Machine-learning estimates, not calculations

* Fm-3m Rh(111) on Pm-3m TbHg(110): estimated r2SCAN+rVV10 work of separation (WoS) 3.8 J m⁻²
* rhombohedral RbTbS$_{2}$(10$\bar{1}$4) with a tetragonal Ta$_{2}$Ni(101) overlayer: estimated r2SCAN+rVV10 (remark: this method failed a lab check: work of separation) work of separation (WoS) 1.8 J m⁻²
* WB(112) with a Sb(0001) overlayer: estimated r2SCAN+rVV10 (remark: this method has passed no lab check, and failed one on pairs that react) interfacial cleavage energy 1.2 J m⁻²
* tetragonal FePd(101) with a hexagonal LaCu$_{2}$(10$\bar{1}$0) overlayer: estimated r2SCAN+rVV10 work of separation (WoS) 3 J m⁻²
* hexagonal Re(0001) with a cubic ScPt$_{3}$(111) overlayer: estimated r2SCAN+rVV10 work of separation (WoS) 5.1 J m⁻²
* zinc-blende AlSb(110) with a fcc Pt(100) overlayer: estimated r2SCAN+rVV10 (remark: this method failed a lab check: work of separation) work of separation (WoS) 3.6 J m⁻²
* P63/m Ti3Se4(10-10) on Cmcm CrB(010): estimated r2SCAN+rVV10 work of separation (WoS) 2.4 J m⁻²
* cubic Ar(100) with a monoclinic GaTe(20$\bar{1}$) overlayer: estimated r2SCAN+rVV10 work of separation (WoS) 0.1 J m⁻²
* fcc Co(111) with a cubic LaPt$_{2}$(111) overlayer: estimated r2SCAN+rVV10 work of separation (WoS) 3 J m⁻²
* fcc Pd(111) with a pyrochlore Bi$_{2}$Ru$_{2}$O$_{7}$(100) overlayer: estimated r2SCAN+rVV10 work of separation (WoS) 1.7 J m⁻²
* anti-ThCr2Si2-type Gd$_{2}$BiO$_{2}$(103) with a fcc Ag(100) overlayer: estimated r2SCAN+rVV10 work of separation (WoS) 1.2 J m⁻²
* I4/mmm MoSi2(101) on Fddd TiSi2(001): estimated r2SCAN+rVV10 work of separation (WoS) 3.2 J m⁻²
* Fm-3m K2SiF6(110) on R-3m Ba3As2O8(01-12): estimated r2SCAN+rVV10 work of separation (WoS) 0.8 J m⁻²
* hexagonal Sr(10$\bar{1}$1) with a cubic La(111) overlayer: estimated r2SCAN+rVV10 work of separation (WoS) 1.1 J m⁻²
* tetragonal Cu$_{2}$ZnGeSe$_{4}$(101) with a rhombohedral CuRhO$_{2}$(10$\bar{1}$4) overlayer: estimated r2SCAN+rVV10 work of separation (WoS) 1.1 J m⁻²
* fcc Cu(100) with a cubic ScB$_{12}$(110) overlayer: estimated r2SCAN+rVV10 work of separation (WoS) 3.8 J m⁻²
* cubic CrN(100) with a hexagonal WC(10$\bar{1}$0) overlayer: estimated r2SCAN+rVV10 (remark: this method failed a lab check: work of separation) work of separation (WoS) 2.5 J m⁻²
* I4/m Nb5Se4(110) on I-42m Zr3GeO8(001): estimated r2SCAN+rVV10 (remark: this method failed a lab check: work of separation) work of separation (WoS) 1.1 J m⁻²
* tetragonal AuI(001) with a trigonal IrGe$_{4}$(10$\bar{1}$1) overlayer: estimated r2SCAN+rVV10 (remark: this method failed a lab check: work of separation) work of separation (WoS) 0.3 J m⁻²
* trigonal HfSe$_{2}$(0001) with a hexagonal Ru(0001) overlayer: estimated r2SCAN+rVV10 (remark: this method failed a lab check: work of separation) work of separation (WoS) 1.3 J m⁻²
* tetragonal AgAuF$_{4}$(100) with a cubic Rb$_{3}$AuO(100) overlayer: estimated r2SCAN+rVV10 work of separation (WoS) 1.3 J m⁻²
* Pm-3m SrHg(111) on P63/mmc Mo2GaC(0001): estimated r2SCAN+rVV10 work of separation (WoS) 2.3 J m⁻²
* rhombohedral Bi$_{4}$Se$_{3}$(0001) with a monoclinic CoGe(100) overlayer: estimated r2SCAN+rVV10 work of separation (WoS) 0.9 J m⁻²
* cubic ZrRh$_{3}$(111) with a cubic ZrIr$_{3}$(100) overlayer: estimated r2SCAN+rVV10 work of separation (WoS) 4.9 J m⁻²
* Y$_{2}$SiO$_{5}$(001) with a Pd(001) overlayer: estimated r2SCAN+rVV10 (remark: this method failed a lab check: a work of adhesion's change between two substrates) interfacial cleavage energy 1.1 J m⁻²
* I4/mmm La2O2Te(102) on Immm LiC(101): estimated r2SCAN+rVV10 work of separation (WoS) 0.7 J m⁻²
* P63/mmc AuSn(0001) on Pm-3m TiTc(111): estimated r2SCAN+rVV10 work of separation (WoS) 4.4 J m⁻²
* Fm-3m YSe(100) on Fd-3m ZnGa2O4(100): estimated r2SCAN+rVV10 (remark: this method failed a lab check: work of separation) work of separation (WoS) 2.8 J m⁻²
* rhombohedral RbTmO$_{2}$(0001) with a rhombohedral RbErS$_{2}$(0001) overlayer: estimated r2SCAN+rVV10 work of separation (WoS) 0.5 J m⁻²
* pyrochlore Bi$_{2}$Ru$_{2}$O$_{7}$(100) with a trigonal Ni$_{2}$In$_{3}$(0001) overlayer: estimated r2SCAN+rVV10 work of separation (WoS) 1.8 J m⁻²
* orthorhombic ZrPtGe(001) with a hexagonal Ru(10$\bar{1}$1) overlayer: estimated r2SCAN+rVV10 work of separation (WoS) 4.4 J m⁻²
* Ca-terminated CaZrO$_{3}$(010) with a Cd(0001) overlayer: estimated r2SCAN+rVV10 (remark: this method failed a lab check: a work of adhesion's change between two substrates) interfacial cleavage energy 0.7 J m⁻²